Neural-network predictions

Formula  Symmetry  Case  Method  Formation energy [eV]
hexagonal Y3RhAl3Ca2  P-62m  neutral Ca vacancy (V_Ca), Ca-rich  ML-r2SCAN  1.79
Zr3RhN  Cmcm  neutral Zr vacancy, Zr-rich  ML-r2SCAN  3.72
cubic Pb2Ta2O7  Fd-3m  neutral O vacancy (V_O), O-rich  ML-r2SCAN  3.68
BaAl2GeN4  Pc  neutral N vacancy, N-rich  ML-r2SCAN  3.72
tetragonal ZnGa2SnAs4  I-42m  neutral Zn vacancy (V_Zn), Zn-rich  ML-r2SCAN+rVV10  2.52
tetragonal Ba12SrO6(O2)7  I4/mmm  neutral O vacancy (V_O), O-rich  ML-r2SCAN  0.40
tetragonal ScAlO3  I4/mcm  neutral Al vacancy (V_Al), Al-rich  ML-r2SCAN  11.00
hexagonal Sr3Nd6Se8S4  P63/mmc  neutral S vacancy (V_S), S-rich  ML-r2SCAN+rVV10  4.82
CuPtS2  C2/m  neutral Cu vacancy, Cu-rich  ML-r2SCAN  0.78
CaHfO3  Pnma  neutral Ca vacancy, Ca-rich  ML-r2SCAN  10.13
triclinic C15H12N2O  P-1  neutral N vacancy (V_N), N-rich  ML-r2SCAN  1.61
sillenite Bi12TiO20  -  neutral Ti vacancy (V_Ti), Ti-rich  ML-r2SCAN  11.71